Estimates for ideal, clean interfaces

* Nb₃Sn(100)/SrMoO₄(001) junction: estimated r2SCAN+rVV10 (remark: this method failed a lab check: work of separation) work of separation W_sep 1.69 J m-2